## non-crystalline Hf-Zr-Al-O (cation ratio Hf:Zr:Al = 56:33:11)
ML-r²SCAN results
remark: a learned potential made the glass
static relative permittivity: 20

## non-crystalline Ta-Sc-La-O (cation ratio Ta:Sc:La = 44:32:24)
ML-r2SCAN+rVV10 results
remark: a learned potential made the glass
Young's modulus: 102 GPa

## cubic SrCl2(111)/rhombohedral RbYS2(10-14) heterostructure
ML-r2SCAN+rVV10 with HSE06 band edges results
band offset VBM(SrCl2) − VBM(RbYS2): -2.2 eV

## SrCa6O(PO4)4 [R-3m]
ML-r²SCAN results
effective mass of holes: 11 mₑ

## trigonal NaLiPaCl6 [P-31c]
ML-r2SCAN+rVV10 results
effective mass of holes: 48 mₑ

## non-crystalline Al34.6Si5.3Hf3.9O28.1N28.1
ML-r²SCAN results
remark: a learned potential made the glass
static relative permittivity: 11

## GaAs1−xSbx (x = 0.8125)/AlAs heterojunction (substrate: GaAs(001))
ML-HSE06+SOC results
remark: this method failed a lab check
band offset VBM(GaAs0.1875Sb0.8125) − VBM(AlAs): 1.6 eV

## Ta6ReGa [Pm-3], (211) surface
ML-r2SCAN+rVV10 results
electron work function: 4.1 eV

## cubic Ir [Fm-3m], dilute limit of Y doping
ML-r²SCAN results
E_sol relative to the pure solute element: -0.7 eV

## cubic Mg2CuZn3(210) slab [P4_332]
ML-r²SCAN results
r2SCAN-calculated adsorption energy E_ads for CH3: 0.5 eV

## tetragonal Mg6Zn4Cd5Ag14Rh2 [P-4]
ML-r²SCAN results
ω_p: 5.7 eV

## β-AlxIn1−xGaO3 (x = 0.75)/β-Al0.5In0.25Ga1.25O3 heterojunction (substrate: β-Al0.25In0.25Ga1.5O3(−201))
an ML model of a dielectric-dependent hybrid+SOC results
remark: this method failed a lab check
band offset VBM(β-Al0.75In0.25GaO3) − VBM(β-Al0.5In0.25Ga1.25O3): -0.1 eV

## rhombohedral K2Sr(SeO3)2 [R-3m]
ML-HSE results
electronic contribution to the dielectric constant: 2.7

## non-crystalline silver-magnesium-selenium (35 at.% Ag, 18 at.% Mg and 47 at.% Se)
ML-r2SCAN with HSE06's shift results
remark: a learned potential made the glass; this method failed a lab check
estimated optical band gap (Tauc): 1.5 eV

## SrCaLaBiO6 [Pc]
ML-r²SCAN results
electronic contribution to the dielectric constant: 4.2

## rhombohedral Bi2Te3(0001) with a cubic YSb(100) overlayer
ML-r2SCAN+rVV10 with HSE06 band edges results
remark: this method failed a lab check
Schottky barrier to the conduction band: -0.8 eV

## Sb3SiBa [Cmcm]
ML-r²SCAN results
ω_p: 4.7 eV

## monoclinic Pu3ZrTi4Be5Rh9 [Pm]
ML-r²SCAN results
ω_p: 1.7 eV

## monoclinic Lu2MnCr12Sn12Mo3 [C2]
ML-GGA-PBEsol results
K_0: 138 GPa

## ThGaCd4 [P6/mmm]
ML-r²SCAN results
estimated bandgap energy: 0.0 eV

## monoclinic Ho2Cr7C5 [C2/c], V_Cr^× center, Cr-rich
ML-r²SCAN results
energy of formation: 2.0 eV

## monoclinic Fr3Cs3PuHfF14 [Cm]
ML-r2SCAN+U results
estimated bandgap energy: 2.6 eV

## CuPd(110)/CaZrO3(001) (orthorhombic perovskite structure)
ML-r2SCAN+rVV10 with HSE06 band edges results
Schottky barrier to the conduction band: 2.3 eV

## cubic Zr3O [Pm-3n], Zr diffusion via vacancies, path: the easiest
ML-r2SCAN on a learned potential's paths results
E_mig: 1.0 eV